{"formula": "amorphous SiO2/HfO2 with a mixed-oxide dipole layer (75% Mo, 25% Pr)", "xc": "ML-DFT-r2SCAN", "remark": "a learned potential made the glass; this method failed a lab check; the HfO2 is largely crystalline", "threshold shift [V]": -0.357}
{"formula": "amorphous Ge–Zn–Bi–O (16.1 at.% Ge, 12.6 at.% Zn, 10.6 at.% Bi and 60.7 at.% O)", "xc": "ML-r2SCAN+rVV10", "remark": "a learned potential made the glass", "formation energy [eV/atom]": -1.59}